A machine-learned model estimated all of the following values to approximate the stated functional; they are not calculations or measurements. Some random noise has been added.

Evaluating the association energy for neutral pair from neutral constituents (positive means attraction) for the (W_i + Re_Al) complex in alpha-Al2O3 (R-3c) with surrogate hybrid DFT (HSE06) gives about 2.95 eV.
The work of separation obtained with surrogate DFT (r2SCAN) for an interface holding Cl at a dose of 4.9e14 cm^-2 between Pd(111) and MoO₂(100) (tugarinovite structure) (remark: not checked against measurements) is about 0.5 J/m².
For the W interstitial at the interface of YGe (CrB type) on Si(111) (remark: an idealized interface), the segregation energy (energy change on moving the dopant from inside the semiconductor to its most stable interface site) at the surrogate DFT (r2SCAN) level of theory is -1.6 eV.
Density functional theory with surrogate r²SCAN+rVV10 puts the relaxed work of separation for Cr(110) deposited over a sheet density of 1.4e15 F atoms per cm² on HfO₂(111) (baddeleyite structure) (remark: this method failed a lab check: a work of adhesion's change between two substrates) at 0.6 J/m².
Entry for the (F_Si + Hf_Si) complex in silicon: surrogate hybrid DFT (HSE06) binding energy (positive if they attract) (between neutral defects) = 2.9 eV.
